{"compound": "Ni₀.₇₄Mo₀.₂₆ glass", "method": "ML-r²SCAN", "remark": "a learned potential made the glass", "ΔE_form [eV atom⁻¹]": 0.11}
{"compound": "amorphous Te₀.₆₃Sb₀.₃Ge₀.₀₇", "method": "ML-r2SCAN+rVV10", "remark": "a learned potential made the glass", "ΔE_form [eV atom⁻¹]": 0.02}